a Ca3SnO (100)/Sr4Sb2O (001) [I4/mmm] junction was studied in ML-r2SCAN+rVV10 with HSE06 band edges, where its VBO (Ca3SnO − Sr4Sb2O) equals 2.05 eV. C2/m In2Ge2O7(110) on F-43m SiC(111)B was studied in ML-r2SCAN+rVV10 with HSE06 band edges, where its VBO (In2Ge2O7 − SiC) equals -2.73 eV. P21/c CaTiSiO5(100) on R-3c Fe2O3(0001) was studied in ML-r2SCAN+rVV10 with HSE06 band edges, where its VBO (CaTiSiO5 − Fe2O3) equals -1.51 eV. Fddd Ag2SeO4(001) on Pnnm OsP2(010), fit 2 was studied in ML-r2SCAN+rVV10 with HSE06 band edges, where its VBO (Ag2SeO4 − OsP2) equals -0.72 eV.